formula & theory & remark & energy of formation [eV atom⁻¹] \\
\hline
81SnO$_{2}$-12SiO$_{2}$-7HfO$_{2}$ glass (mol%) & ML-r2SCAN+rVV10 & a learned potential made the glass & -2.0 \\
Si$_{0.54}$Y$_{0.46}$O$_{0.513}$N$_{0.838}$ glass & ML-r2SCAN+rVV10 & a learned potential made the glass & -2.2 \\